# ML estimates for known or invented materials (not calculations)

Task: estimate the ML-r²SCAN result for AlAgO2 in I-42d, no. 122.
Answer: α_V/3 at 300 K 5.8 ×10⁻⁶ K⁻¹

Task: estimate the ML-r2SCAN+rVV10 with HSE06 band edges result for R-3m As(0001) on I41/a BaAu2O4(110) (remark: this method failed a lab check).
Answer: Φ_Bn 0.96 eV